ML-r²SCAN+rVV10 predicts that GeSiSe₄ (P-6m2) (at 300 kelvin) has a volumetric heat capacity at constant volume of 1.4 MJ/(m³ K).
ML-r²SCAN+rVV10 predicts that KCuPS4 (P42/mnm) (at 300 K) has a volumetric heat capacity at constant volume of 1.5 MJ/(m³ K).
ML-r²SCAN+U gives Fe2WO4 (C2/m) (at 300 K) a volumetric heat capacity at constant volume of 2.8 MJ/(m³ K).
ML-r²SCAN+rVV10 predicts that Ra₂Sr₂P₂O (I4/mmm) (at 300 kelvin) has a volumetric heat capacity at constant volume of 1.3 MJ/(m³ K).
ML-DFT-r2SCAN predicts that Ag₂La₃SbS₈ (R-3m) (at 300 kelvin) has a volumetric heat capacity at constant volume of 1.5 MJ/(m³ K).
ML-DFT-r2SCAN gives NaSi (C2/c) (at 300 kelvin) a volumetric heat capacity at constant volume of 1.6 MJ/(m³ K).
ML-DFT-r2SCAN predicts that Ba₅Ru₃O₁₅Br (P6₃cm) (at 300 kelvin) has a volumetric heat capacity at constant volume of 2.0 MJ/(m³ K).
ML-DFT-r2SCAN gives Cs₄HfZnBi₂Te₂ (Pccm) (at 300 kelvin) a volumetric heat capacity at constant volume of 1.0 MJ/(m³ K).